melt-quenched amorphous silicon-arsenic-tellurium-selenium (26 at.% Si, 33 at.% As, 36 at.% Te and 5 at.% Se) | ML-r2SCAN with HSE06's shift (remark: a learned potential made the glass; this method failed a lab check) | predicted optical band gap (Tauc) 1.1 eV
SrZn2As2(10-11)/hexagonal CdS(10-10) heterojunction | ML-r2SCAN+rVV10 with HSE06 band edges | valence band step from CdS to SrZn2As2 1.7 eV
AuMn2Ga4 (space group I-42m) | ML-DFT-r2SCAN | formation enthalpy -0.1 eV atom⁻¹
ScGeMo3RuO12 (space group Pc) | ML-r2SCAN+U (remark: without LO-TO splitting) | highest optical phonon frequency at Γ 817 cm^-1